Output of a DFT surrogate for known or invented materials

According to ML-PBEsol+SOC, trigonal FeS2 (P-3m1, trigonal) has a resistivity at 300 K of 50 μΩ cm. At the ML-PBEsol level, monoclinic CoAl3 (Cm, monoclinic) shows a resistivity at 300 K of 49 μΩ cm. At the ML-r²SCAN level, tetragonal CaIr2Si2 (I4/mmm, tetragonal) shows a resistivity at 300 K of 12.5 μΩ cm. According to ML-PBEsol, cubic ZnV (Pm-3m, cubic) has a resistivity at 300 K of 30.4 μΩ cm. According to ML-PBEsol+SOC, La9Cu2Ag (P3m1) has a resistivity at 300 K of 228 μΩ cm. According to ML-r²SCAN, orthorhombic Y3GeSe2 (Immm, orthorhombic) has a resistivity at 300 K of 20.3 μΩ cm. At the ML-r²SCAN level, orthorhombic CaLaCu2Ge4 (Amm2, orthorhombic) shows a resistivity at 300 K of 33.3 μΩ cm. According to ML-r²SCAN, Sr3Ga2Fe9Ge2Rh5 (Pmm2) has a resistivity at 300 K of 61 μΩ cm. According to ML-r²SCAN, orthorhombic SrNi2Ge2Si (Cmmm, orthorhombic) has a resistivity at 300 K of 22.4 μΩ cm. According to ML-r²SCAN, CaTiSn2 (P-4) has a resistivity at 300 K of 128 μΩ cm. At the ML-r²SCAN level, Ag3Zn7Al (P3m1) shows a resistivity at 300 K of 10.7 μΩ cm. At the ML-PBEsol level, EuAuHf (Imm2) shows a resistivity at 300 K of 59 μΩ cm. At the ML-PBEsol level, tetragonal TaNbWMo (P4mm, tetragonal) shows a resistivity at 300 K of 5.9 μΩ cm. At the ML-r²SCAN level, hexagonal Nb5P6 (P6_3/mcm, hexagonal) shows a resistivity at 300 K of 114 μΩ cm. According to ML-r²SCAN, ScNi2Mo5 (Immm) has a resistivity at 300 K of 29.9 μΩ cm. According to ML-PBEsol, ZrCu9Au4 (I4/mcm) has a resistivity at 300 K of 16.1 μΩ cm. According to ML-r²SCAN, trigonal Y3AsTe2 (P-3m1, trigonal) has a resistivity at 300 K of 31.2 μΩ cm. At the ML-r²SCAN level, tetragonal LiSi (I4_1/a, tetragonal) shows a resistivity at 300 K of 49 μΩ cm. At the ML-PBEsol level, ScWMo (Imma) shows a resistivity at 300 K of 22.8 μΩ cm. At the ML-PBEsol level, orthorhombic Pd2Bi (Cmc2_1, orthorhombic) shows a resistivity at 300 K of 50 μΩ cm. At the ML-r²SCAN level, tetragonal BaYAu2 (P4/mmm, tetragonal) shows a resistivity at 300 K of 30.7 μΩ cm. At the ML-r²SCAN level, orthorhombic Sc5Si9 (Amm2, orthorhombic) shows a resistivity at 300 K of 35.6 μΩ cm. At the ML-PBEsol level, hexagonal YbIrSn (P-62m, hexagonal) shows a resistivity at 300 K of 52 μΩ cm. According to ML-PBEsol+SOC, tetragonal Y4Cu3Ag9 (I4mm, tetragonal) has a resistivity at 300 K of 22.7 μΩ cm. At the ML-PBEsol level, Mg3Pt7Si2 (R-3m) shows a resistivity at 300 K of 25.1 μΩ cm. According to ML-r²SCAN, orthorhombic Cr2Ni (Pnnm, orthorhombic) has a resistivity at 300 K of 40.4 μΩ cm. At the ML-r²SCAN level, monoclinic Mg4Ni5Ga2 (P2/m, monoclinic) shows a resistivity at 300 K of 13.2 μΩ cm. According to ML-PBEsol, Ga2Co10Ni3Ge3 (P2/c) has a resistivity at 300 K of 19.4 μΩ cm. At the ML-r²SCAN level, cubic Lu6InS8 (Fm-3m, cubic) shows a resistivity at 300 K of 47 μΩ cm. At the ML-r²SCAN level, hexagonal Hf6As4C5S5 (P-6, hexagonal) shows a resistivity at 300 K of 27.3 μΩ cm. At the ML-r²SCAN level, Ni5SnP (P4/mmm) shows a resistivity at 300 K of 18.7 μΩ cm. According to ML-r²SCAN, Sr2CaLaIr (P4/nmm) has a resistivity at 300 K of 46.3 μΩ cm.